Within ML-r2SCAN+U, Ti₆Cr₅P₂O₂₃ (space group P4/mcc, tetragonal) is found to have a bulk modulus under hydrostatic loading of 215 GPa.